# Neural-network predictions for possibly hypothetical materials

[ML-r2SCAN+U] monoclinic BiMoRh4 [No. 15]: Young's modulus E = 177 GPa
[ML-r²SCAN] orthorhombic Au5ZnF [No. 63]: Young's modulus E = 65 GPa
[ML-r²SCAN] orthorhombic Ti5WIn6 [No. 71]: Young's modulus E = 152 GPa
[ML-r2SCAN+rVV10] cubic LiBiTe2 [No. 227]: Young's modulus E = 54 GPa